Machine-learning estimates, not calculations

Ti (0001)/Cu2SnTe3 (101) interface by ML-estimated r²SCAN+rVV10 → work of separation 2.61 J/m²
P42/n Hf3Ge(100) on P63/mmc Mg(10-10) by ML-estimated r²SCAN+rVV10 → work of separation 2.23 J/m²
RuO2 (110)/BiOCl (001) interface by ML-estimated r²SCAN+rVV10 (remark: this method failed a lab check: work of separation) → work of separation 0.41 J/m²
TiIr3 (111)/Ta3AlC2 (0001) interface by ML-estimated r²SCAN+rVV10 → work of separation 5.94 J/m²
MgAg (100)/MgTe2 (100) interface by ML-estimated r²SCAN+rVV10 (remark: this method failed a lab check: work of separation) → work of separation 1.49 J/m²
LaMg (110)/ZnSiAs2 (110) interface by ML-estimated r²SCAN+rVV10 (remark: this method failed a lab check: work of separation) → work of separation 2.15 J/m²
Pm-3m Ti3AlC(100) on Pm-3m TbZn(110) by ML-estimated r²SCAN+rVV10 → work of separation 2.8 J/m²
Pb (111)/Zr (10-11) interface by ML-estimated r²SCAN+rVV10 → work of separation 2.31 J/m²